Ag16Cu8NiO4(GeO4)7 (P1, #1) was studied in ML-r2SCAN, where its shear modulus μ equals 20 GPa. Within ML-r2SCAN, BaZn2B3Pd4 (C2/m, #12) is found to have an intrinsic resistivity at 300 K of 40 uOhm cm. Na2MgSiO4 (Pc, #7) was studied in ML-r2SCAN, where its static relative permittivity equals 5.3. Within ML-r2SCAN, Cu2GaAlSe2S2(42-3) (C2, #5) is found to have a surface energy per unit area of 0.5 J/m². Within ML-r2SCAN, SrGe3 (R-3m, #166) is found to have a ħω_p of 4.4 eV. LiCu6Al3(30-1) (P21/m, #11) was studied in ML-r2SCAN, where its WF equals 4.4 eV. Si0.3125Ge0.6875/Si0.46875Ge0.53125 on Si(001) was studied in ML-HSE06+SOC (remark: this method failed a lab check), where its conduction-band offset (Si0.46875Ge0.53125 minus Si0.3125Ge0.6875) equals -0.1 eV. Within ML-r2SCAN, a single Nb ↔ S site swap in RbNbS5 (P21/c, #14) (charge: 0) is found to have an E_f (close antisite pair) of 4.2 eV. a perovskite CaSnO3(010)/cubic CeO2(110) heterostructure was studied in ML-r²SCAN+rVV10 with HSE06 band edges, where its valence-band offset (CaSnO3 minus CeO2) equals -0.1 eV. Within ML-r²SCAN with HSE06 band edges, the point defect Co(i) in GaAlP2 (R3m, #160) (optimal growth conditions for forming the defect) (remark: further charges may be stable) is found to have a defect formation energy at mid-gap of 2.4 eV. Within ML-r2SCAN, Y4ScAs5 (I4/m, #87) is found to have an estimated Eg of 0.0 eV. The point defect P(S) in RbLa3Te2S3 (P1, #1) was studied in ML-HSE06 (remark: further charges may be stable), where its E(0/-1) - E_VBM equals 0.6 eV.